Machine-learning estimates, not calculations

Crystal & Theory & Remark & Separation work [J/m²] \\
\hline
hexagonal WN(10-10) deposited on rhombohedral RbLaS2(10-14) & ML-estimated r2SCAN+rVV10 & this method failed a lab check: work of separation & 0.79 \\